1. Ir12Ni13Co6La15 (Pm-3n, cubic): ML-r2SCAN predicted band gap 0.0 eV
2. SnZn5Nd2 (Cmcm, orthorhombic): ML-r2SCAN phonon-limited resistivity at 300 K 57 μΩ cm
3. Cu (100) [Fm-3m] contact to SnO (001) [P4/nmm]: ML-r2SCAN+rVV10 with HSE06 band edges (remark: this method failed a lab check) electron barrier -0.2 eV
4. Sn4Tl3KS6 (P-1, triclinic): ML-r2SCAN+rVV10 energy of formation -0.6 eV/atom
5. RhLaSr3O6 (R-3c, rhombohedral): ML-r2SCAN+U mean electron mass 4 m_e
6. GaSe (0001) [P-6m2] with a HfS2 (0001) [P-3m1] overlayer: ML-r2SCAN+rVV10 (remark: this method failed a lab check) work of separation 0.2 J/m²
7. Mn4Nb(10-10) (R-3m, rhombohedral): ML-r2SCAN work function 4.0 eV
8. α-In2Se3 monolayer (tetrahedral In down) supported on Al (110): ML-r2SCAN+rVV10 unrelaxed work of separation 0.7 J/m²
9. ScNaS2 (R-3m, rhombohedral): ML-GW (G0W0 from r2SCAN) predicted band gap 3.5 eV
10. Mg2Gd2O5 (Pnma, orthorhombic), Gd_Mg defect, at the allowed chemical potentials that minimize its formation energy: ML-r2SCAN with HSE06 band edges (remark: further charges may be stable) formation energy with Fermi level in mid gap -0.4 eV
11. amorphous Si61Hf39 oxide: ML-r2SCAN (remark: a learned potential made the glass) static dielectric constant 7.5
12. NaCeSiS4 (P21/m), N on S's site: ML-HSE06 (remark: further charges may be stable) transition level above valence band (0/-1) 1.2 eV
13. film of CuLa on amorphous SiO2: ML-r2SCAN (remark: a learned potential made the glass) unrelaxed work of separation 2.5 J/m²
14. NpCu2Na2Se4 (C2/m, monoclinic): ML-r2SCAN+rVV10 hole mass 1.1 m_e
15. Mo3Na2Se4(010) (P-1, triclinic): ML-r2SCAN surface energy 0.4 J/m2
16. lanthanum tantalum oxynitride (LaTaON2) (Pna21, orthorhombic), Ta_i defect, at the allowed chemical potentials that minimize its formation energy: ML-r2SCAN with HSE06 band edges (remark: further charges may be stable) formation energy with Fermi level in mid gap 2.6 eV
17. PdZnAlMg3Sr3 (P-31c, trigonal), zinc–aluminum anti-site defect pair, charge: 0: ML-r2SCAN energy to exchange two nearby atoms 0.1 eV
18. MgTi2AlO6 (R3, rhombohedral), V_O⁰ defect, O-rich limit: ML-r2SCAN defect formation energy 6.3 eV
19. Rb2LiGa3F12 (R-3m): ML-r2SCAN mean electron mass 0.6 m_e
20. Cu2CaSe2 (P-3m1, trigonal): ML-r2SCAN electronic permittivity by r2SCAN 8
21. ZnAl2SiAs4 (I-42m), neutral Zn vacancy, Zn-rich: ML-r2SCAN+rVV10 defect formation energy 3.1 eV
22. Fr6Li9As5S20 (P-43n), Li migration by the vacancy mechanism, charge: 1, path: the easiest: ML-HSE06 on a learned potential's paths migration barrier 0.6 eV
23. Co2Y3CaSe7 (C2/m, monoclinic): ML-r2SCAN+rVV10 shear modulus 28 GPa
24. CoAl(110) on YPO4(100) (zircon structure): ML-r2SCAN+rVV10 (remark: this method failed a lab check) work of separation 0.8 J/m²